Rough figures, taken from calculations and perturbed at random.

If approximate HSE06 is used for a complex of an Y-on-Zr substitution and a N-on-O substitution in HfZrO4 (Pc, ordered arrangement of the alloy atoms), the resulting metastable (-/2-) thermodynamic transition level above the valence band edge is 2.39 eV.
In this work, the n-type Schottky barrier for CoAl(110) in contact with KBr(110) at the approximate r²SCAN+rVV10 with HSE06 band edges level is 2.41 eV.
Property: n-type Schottky barrier; system: monolayer SnSe2 on Ca2N (remark: the sheet didn't stay whole; this method failed a lab check: a barrier's change between two contacts, against spectra); approximate r²SCAN+rVV10 with HSE06 band edges value: -0.2 eV.
Note on crystalline VN on an a-ZrO2 substrate, with 2 O/nm² at the interface (remark: a learned potential made the glass; doubtful): p-type Schottky barrier with approximate r²SCAN with HSE06 band edges is about 3.80 eV.
Approximate r²SCAN (VASP, relaxed, force limit: 0.01, k points: 4, spin orbit: False) predicts the E_seg relative to the bulk for sample 4 of the junction between Si0.5Ge0.5 and amorphous Ti0.33(Si,Ge)0.67 with Sb in place of Ge (atomic layer 3, site 4, first coordination shell: 1 Ti, 1 Ge, 3 Si) to be -0.2 eV.
We consider a substitutional B impurity (Ge or Si site) at the Si0.5Ge0.5-on-Si(001) interface (sheet concentration of 0.84×10¹⁴ atoms/cm²) (remark: the alloy is an ordered stand-in), for which the approximate r2SCAN segregation energy from bulk Si0.5Ge0.5 is about 0.0 eV.
